Estimated by a model fitted to DFT

sodium iodide (110) (Fm-3m)/AgScO2(01-12) (R-3m) interface by ML-r2SCAN+rVV10 => work per unit area to separate the interface into two free surfaces 0.4 J/m2
Co(0001) on Zr-ended Zr2SnC(0001) (211 MAX structure) by ML-r2SCAN+rVV10 (remark: this method has passed no lab check, and failed one on pairs that react) => reversible work per unit area to separate the interface into two free surfaces 4.6 J/m2
lead(001) on ε-TaN-structured tantalum nitride (11−20) by ML-r2SCAN+rVV10 (remark: this method has passed no lab check, and failed one on pairs that react) => reversible work per unit area to separate the interface into two free surfaces 0.8 J/m2
zirconium carbide (100) (Fm-3m)/CuAu3(111) (Pm-3m) interface by ML-r2SCAN+rVV10 => work per unit area to separate the interface into two free surfaces 2.2 J/m2
scandium digermanide (001) (Cmcm)/tantalum hemicarbide (10-10) (P-3m1) interface by ML-r2SCAN+rVV10 => work per unit area to separate the interface into two free surfaces 4 J/m2
Fm-3m Ac(110) on Pm-3m Pd3Sn(111) by ML-r2SCAN+rVV10 => work per unit area to separate the interface into two free surfaces 2.5 J/m2
Gd3NbO7(010) (Cmcm)/zinc sulfide (100) (F-43m) interface by ML-r2SCAN+rVV10 => work per unit area to separate the interface into two free surfaces 1 J/m2
magnesium silicon arsenide (110) (I-42d)/Bi2GeO5(110) (Cmc21) interface by ML-r2SCAN+rVV10 => work per unit area to separate the interface into two free surfaces 1.7 J/m2
chromium(110) on dinickel boride (101) by ML-r2SCAN+rVV10 (remark: this method has passed no lab check, and failed one on pairs that react) => reversible work per unit area to separate the interface into two free surfaces 4.6 J/m2
R-3c LaCuO3(11-20) on Im-3m W(110) by ML-r2SCAN+rVV10 => work per unit area to separate the interface into two free surfaces 4.8 J/m2
hafnium(0001) (P63/mmc)/Ca4Sb2O(001) (I4/mmm) interface by ML-r2SCAN+rVV10 (remark: this method failed a lab check: work of separation) => work per unit area to separate the interface into two free surfaces 1.4 J/m2
Im-3m Ta(110) on I4/mmm Sr4As2O(001) by ML-r2SCAN+rVV10 (remark: this method failed a lab check: work of separation) => work per unit area to separate the interface into two free surfaces 1.5 J/m2
ZrRh3(111) (Pm-3m)/niobium digermanide (10-10) (P6222) interface by ML-r2SCAN+rVV10 => work per unit area to separate the interface into two free surfaces 3.8 J/m2
dysprosium(0001) (P63/mmc)/Hf3AlN(021) (Cmcm) interface by ML-r2SCAN+rVV10 => work per unit area to separate the interface into two free surfaces 3.1 J/m2
cesium lead bromide (110) (Pm-3m)/strontium indate (001) (Pnma) interface by ML-r2SCAN+rVV10 => work per unit area to separate the interface into two free surfaces 0.8 J/m2
Cmcm NbB(010) on Cmcm Fe3Al2Si4(021) by ML-r2SCAN+rVV10 => work per unit area to separate the interface into two free surfaces 4.2 J/m2
magnesium(10-10) (P63/mmc)/SrSn(010) (Cmcm) interface by ML-r2SCAN+rVV10 => work per unit area to separate the interface into two free surfaces 1 J/m2
zinc(0001) on cadmium fluoride (110) by ML-r2SCAN+rVV10 (remark: this method failed a lab check: a work of adhesion's change between two substrates) => reversible work per unit area to separate the interface into two free surfaces 0.9 J/m2
TaIr3(111) (Pm-3m)/cobalt disilicide (110) (Fm-3m) interface by ML-r2SCAN+rVV10 => work per unit area to separate the interface into two free surfaces 4.7 J/m2
P-3m1 CaMg2Sb2(0001) on R-3m Ba2NF(01-12) by ML-r2SCAN+rVV10 => work per unit area to separate the interface into two free surfaces 0.7 J/m2
calcium stannate (100) (Pnma)/rubidium iodate (11-20) (R3m) interface by ML-r2SCAN+rVV10 => work per unit area to separate the interface into two free surfaces 0.9 J/m2
Zr2Ni(101) (I4/mcm)/ruthenium dioxide (110) (P42/mnm) interface by ML-r2SCAN+rVV10 => work per unit area to separate the interface into two free surfaces 5.7 J/m2
strontium zinc oxide (001) (Pnma)/potassium arsenide (0001) (P63/mmc) interface by ML-r2SCAN+rVV10 => work per unit area to separate the interface into two free surfaces 0.5 J/m2
BaMg2Bi2(10-11) (P-3m1)/gallium(II) sulfide (0001) (P63/mmc) interface by ML-r2SCAN+rVV10 => work per unit area to separate the interface into two free surfaces 0.3 J/m2
I4/mmm WSi2(001) on Immm K2PtS2(001) by ML-r2SCAN+rVV10 (remark: this method failed a lab check: work of separation) => work per unit area to separate the interface into two free surfaces 0.4 J/m2
P63/mcm Sc5Si3(10-10) on I4/mmm Y2BiO2(103) by ML-r2SCAN+rVV10 => work per unit area to separate the interface into two free surfaces 2.1 J/m2
copper germanide (100) (Pmmn)/terbium monotelluride (100) (Fm-3m) interface by ML-r2SCAN+rVV10 => work per unit area to separate the interface into two free surfaces 1.3 J/m2
Nb3B2(100) (P4/mbm)/cesium chloride (110) (Pm-3m) interface by ML-r2SCAN+rVV10 (remark: this method failed a lab check: work of separation) => work per unit area to separate the interface into two free surfaces 0.7 J/m2
SrPd5(0001) (P6/mmm)/LaPt2(111) (Fd-3m) interface by ML-r2SCAN+rVV10 => work per unit area to separate the interface into two free surfaces 4.4 J/m2
I4/mmm Pr2O2Te(101) on I41/amd ScVO4(100) by ML-r2SCAN+rVV10 => work per unit area to separate the interface into two free surfaces 0.8 J/m2
P4/mmm TiAlN2(110) [rock salt (100)] on Pmmn Cu3Sn(001) by ML-r2SCAN+rVV10 => work per unit area to separate the interface into two free surfaces 1.1 J/m2
lithium(110) on rutile-structured titanium dioxide (100) by ML-r2SCAN+rVV10 (remark: this method failed a lab check: a work of adhesion's change between two substrates) => reversible work per unit area to separate the interface into two free surfaces 1.8 J/m2